Surrogate-model predictions

rhombohedral LaAlO3 (R-3c), Si on O's site next to Sr on La's site
functional: ML-DFT-HSE06
pairing energy for Si_O′′ + Sr_La′ ⇌ (Si_O–Sr_La)′′′ (> 0 is attractive): -0.25 eV

alpha-tin monoxide, nearest-neighbor K_Sn–Ta_Sn pair
functional: surrogate DFT-HSE06
pairing energy for K_Sn′ + Ta_Sn• ⇌ (K_Sn–Ta_Sn)× (> 0 is attractive): 0.29 eV

alpha-Al2O3 (R-3c), C on Al's site next to Sn on Al's site
functional: surrogate DFT-HSE06
pairing energy for neutral defects (> 0 is attractive): 2.26 eV

4H-silicon carbide, boron substituting for carbon next to vanadium substituting for carbon
functional: ML-DFT-HSE06
pairing energy for B_C′ + vanadium_C× ⇌ (B_C–vanadium_C)′ (> 0 is attractive): 0.27 eV

diamond cubic silicon (Fd-3m, cubic), nearest-neighbor Ag_Si–N_Si pair
functional: ML-estimated DFT-HSE06
pairing energy for Ag_Si× + N_Si× ⇌ (Ag_Si–N_Si)× (> 0 is attractive): 1.88 eV

wurtzite ZnO (P63mc), P on Zn's site next to interstitial H
functional: ML-predicted DFT-HSE06
pairing energy for EF at the CBM (> 0 is attractive): 0.23 eV

carbon (Fd-3m, cubic), nearest-neighbor Pd_C–Pt_C pair
functional: estimated DFT-HSE06
pairing energy for Pd_C′ + Pt_C× ⇌ (Pd_C–Pt_C)′ (> 0 is attractive): 3.99 eV

wurtzite gallium nitride (P6_3mc, hexagonal), nearest-neighbor F_N–Ga_i pair
functional: estimated DFT-HSE06
pairing energy for F_N× + Ga_i• + 2 e⁻ ⇌ (F_N–Ga_i)′ (> 0 is attractive): 2.03 eV

alpha-quartz SiO2 (P3221), Ge on Si's site next to interstitial Li
functional: ML-DFT-HSE06
pairing energy for Ge_Si× + Li_i′ ⇌ (Ge_Si–Li_i)′ (> 0 is attractive): 2.65 eV

diamond-cubic germanium, nearest-neighbor S_Ge–Te_Ge pair
functional: ML-DFT-HSE06
pairing energy for S_Ge× + Te_Ge•• ⇌ (S_Ge–Te_Ge)•• (> 0 is attractive): 1.47 eV

monoclinic hafnium oxide (P2_1/c, monoclinic), nearest-neighbor W_Hf–Cr_i pair
functional: surrogate DFT-HSE06
pairing energy for W_Hf′ + Cr_i′′ ⇌ (W_Hf–Cr_i)′′′ (> 0 is attractive): 0.91 eV

monoclinic ZrO2 (P21/c), Ni on Zr's site next to Sb on Zr's site
functional: ML-estimated DFT-HSE06
pairing energy for neutral defects (> 0 is attractive): 2.67 eV

rutile GeO2 (P42/mnm), Te on O's site next to W on Ge's site
functional: ML-estimated DFT-HSE06
pairing energy for Te_O•• + W_Ge•• ⇌ (Te_O–W_Ge)•••• (> 0 is attractive): -0.95 eV

hexagonal La2O3 (P-3m1), In on La's site next to interstitial H
functional: ML-estimated DFT-HSE06
pairing energy for In_La× + H_i′ ⇌ (In_La–H_i)′ (> 0 is attractive): 0.33 eV

B1 magnesium oxide, nearest-neighbor V_O–V_O pair
functional: surrogate DFT-HSE06
pairing energy for EF at the VBM (> 0 is attractive): -1.38 eV

HZO (Pc, monoclinic), nearest-neighbor N_O–W_Zr pair, ordered alloy structure
functional: ML-estimated DFT-HSE06
pairing energy for neutral defects (> 0 is attractive): 2.48 eV